Estimates, from a fitted model

Columns: ML-estimated lattice component of the thermal conductivity [W/(m K)]; ML-estimated formation enthalpy [eV/atom]; ML-estimated Debye temperature Θ_D [kelvin]; ML-estimated point of fusion [K]; ML-estimated volume per atom [Å³]
P-62m Pd1.8Co0.2P, 1.71 -0.52 240 1244 13.9
CsTiCl3, 1.23 -2.1 180 988 28
Cu3P2F3, 2.13 -1.2 260 788 13.8
KCrNiSe3, 1.93 -0.79 200 1177 22
Cr2AlGe2, 4.23 -0.17 410 1252 14.6
Ge5Te6, 1.39 -0.18 190 767 28
MnSb2Te, 1.26 -0.26 180 962 27
TaNiPb (No. 216), 3.98 0.00 240 1392 18.3
Ba5Al2Sb6, 0.79 -1.0 190 1395 37
Pr0.9Fe3.95Os0.05Sb12, 1.26 -0.21 300 1205 22
Pbca LaRbGeSe4, 0.65 -1.4 170 1180 31
Hf5AgSb3, 3.18 -0.58 260 2036 21
Gd2In4Ge4O13, 2.97 -2.1 330 1447 14.4
SrMg2Bi2, 4.03 -0.68 230 1251 32